# Approximate values from a learned model for known or invented materials (not calculations)

a V (110) coating on B-ended ScB₂ (11−21) was studied in ML-r²SCAN+rVV10 (remark: this method failed a lab check), where its work of separation W_sep equals 5.6 J/m2. a Cu₃Au (111) coating on RuO₂ (110) was studied in ML-r²SCAN+rVV10 (remark: this method failed a lab check), where its work of separation W_sep equals 1.8 J/m2.